# Surrogate-model predictions

With ML-r²SCAN, we obtain for RuPd3Pt12 (P4/mmm) a plasma frequency of 5.25 eV.
Calculations on AgTe (P6_3/mmc, hexagonal) with ML-r2SCAN+rVV10 yield a plasma frequency of 5.05 eV.
With ML-r²SCAN, we obtain for InAu4Pt2 (I4/mmm, tetragonal) a plasma frequency of 6.72 eV.
With ML-r²SCAN, we obtain for Mg14AgZn (P-6m2) a plasma frequency of 5.86 eV.
Calculations on Co3CrAs4 (Pm, monoclinic) with ML-r²SCAN yield a plasma frequency of 2.36 eV.
Calculations on Ca6MgAl (Pbam) with ML-r²SCAN yield a plasma frequency of 2.56 eV.
With ML-r²SCAN, we obtain for Ga2In8Pd (C2/m, monoclinic) a plasma frequency of 6.01 eV.
With ML-r²SCAN, we obtain for Ir5Co7 (Cmmm, orthorhombic) a plasma frequency of 4.69 eV.
With ML-r²SCAN, we obtain for CuMgSi (Imm2, orthorhombic) a plasma frequency of 5.49 eV.
With ML-r2SCAN, from the Fermi surface, we obtain for Ga13Ni3 (R3c, rhombohedral) a mean plasma frequency of 4.05 eV.
Calculations on ZnRh6V (P4/mmm, tetragonal) with ML-r²SCAN yield a plasma frequency of 4.99 eV.
Calculations on Ir3Ca (R-3m, rhombohedral) with ML-r²SCAN yield a plasma frequency of 3.36 eV.